The numbers that follow are not calculations or measurements: all are machine-learned estimates of what the specified method would give. Some random noise has been added.

Note on a sulfur–nitrogen defect pair ($\mathrm{S_{i}}$–$\mathrm{N_{i}}$) in theta-Al$_2$O$_3$: binding energy of the complex for neutral pair from neutral constituents (energy released on pairing) with ML-predicted hybrid DFT (HSE06) is 2.5 eV.
Note that the ML-predicted hybrid DFT (HSE06) Eb (> 0 is attractive) for neutral defects for a substitutional phosphorus impurity at the oxygen site complexed with a sulfur interstitial defect (P_O–S_i) in rutile germania is 1.4 eV.
Turning to a Cl-for-S substitution next to the F interstitial (Cl_S–F_i) in 2H-WS2, the ML-predicted hybrid DFT (HSE06) binding energy (positive if they attract) (between neutral defects) amounts to 1.5 eV.
ML-predicted hybrid DFT (HSE06) Eb (positive means attraction) for neutral defects for the Ti–Sr complex (Ti_i–Sr_Al) in wurtzite aluminum nitride: 5.16 eV.
If ML-predicted hybrid DFT (HSE06) is used for the Bi_Ga-Mg_In complex in InGaZnO4 (indium gallium zinc oxide) (#10, atomically ordered alloy), the resulting association energy (isolated defects minus complex) for neutral defects is 2.4 eV.
With ML-predicted hybrid DFT (HSE06), the binding energy (positive if they attract) (between neutral defects) for a vacancy–germanium defect pair (V_Ti–Ge_Sr) in antiferrodistortive strontium titanate is 6.39 eV.
ML-predicted hybrid DFT (HSE06) puts the binding energy (positive if they attract) (between neutral defects) for Ni on Ga's site next to Sr on Ga's site in zinc-blende GaAs (F-43m) at 0.8 eV.
Going by ML-predicted hybrid DFT (HSE06), the defect-pair binding energy for the Au adatom directly beside substitutional S on the Mo site in MoTe2 monolayer (remark: all defects neutral) should be 1.8 eV.
